Rough figures, taken from calculations and perturbed at random

Formula & Symmetry & Case & Functional & Remark & Result \\
\hline
rutile GeO$_2$ & - & oxygen divacancy (Va$_{\mathrm{O}}$–Va$_{\mathrm{O}}$) & approximate HSE06 & v_O–v_O(+4) may not be converged & binding energy E$_b$ (E$_F$ at the VBM, positive if bound) -0.77 eV \\
4H-SiC & P63mc & B on Si's site next to interstitial H & approximate HSE06 & - & binding energy E$_b$ (neutral pair from neutral constituents, positive if bound) 4.25 eV \\
rock-salt MgO & - & boron-aluminum pair (B$_{\mathrm{Mg}}$–Al$_{\mathrm{Mg}}$) & approximate HSE06 & Al_Mg–B_Mg can rearrange into a lower defect & (2+/+) defect level above the top of the valence band 5.3 eV \\
bixbyite In$_2$O$_3$ & Ia-3 & fluorine-fluorine pair (F$_{\mathrm{i}}$–F$_{\mathrm{i}}$) & approximate HSE06 & F_i–F_i(+1) can rearrange into a lower defect; F_i–F_i can rearrange into a lower defect; F_i(+1) can rearrange into a lower defect; F_i can rearrange into a lower defect & binding energy E$_b$ (Fermi level at the host's own trapped hole's level, positive if bound) 0.09 eV \\
monoclinic ZrO2 & P21/c & Ga on Zr's site & approximate HSE06 & the host may rearrange around Ga_Zr(+1); the host may rearrange around Ga_Zr(+2) & (2+/+) defect level above the top of the valence band 0.22 eV \\
zinc-blende SiGe & - & phosphorus-gallium pair (P$_{\mathrm{Si}}$–Ga$_{\mathrm{Si}}$), atomically ordered alloy & approximate HSE06 & Ga_Si–P_Si(0) can rearrange into a lower defect; P_Si(+1) can rearrange into a lower defect & binding energy E$_b$ (E$_F$ at the CBM, positive if bound) 0.43 eV \\
alpha-Al2O3 & R-3c & Hf on Al's site next to Y on Al's site & approximate HSE06 & - & (0/-) defect level below the bottom of the conduction band 0.58 eV \\
monoclinic HfO$_2$ & - & zirconium-sulfur pair (Zr$_{\mathrm{Hf}}$–S$_{\mathrm{O}}$) & approximate HSE06 & - & (0/-) defect level above the top of the valence band 5.16 eV \\
diamond cubic Si & - & lattice vacancy & approximate HSE06 & the host may rearrange around v_Si(-2) & (-/2-) defect level above the top of the valence band 1.04 eV \\
anatase TiO$_2$ & - & hydrogen-aluminum pair (H$_{\mathrm{i}}$–Al$_{\mathrm{Ti}}$) & approximate HSE06 & - & (+/0) defect level above the top of the valence band 0.89 eV \\
diamond-cubic Ge & Fd-3m & indium-gallium pair (In$_{\mathrm{Ge}}$–Ga$_{\mathrm{Ge}}$) & approximate HSE06 & - & binding energy E$_b$ (Ga$_{\mathrm{Ge}}$′ + In$_{\mathrm{Ge}}$′ + h⁺ ⇌ (Ga$_{\mathrm{Ge}}$-In$_{\mathrm{Ge}}$)′, positive if bound) -0.78 eV \\
B3 AlAs & - & tellurium-carbon pair (Te$_{\mathrm{As}}$–C$_{\mathrm{As}}$) & approximate HSE06 & - & binding energy E$_b$ (neutral pair from neutral constituents, positive if bound) 3.01 eV \\